Pt2K2O5 in Cc, #9
functional: ML-r²SCAN
electron density of states mass: 9 m_e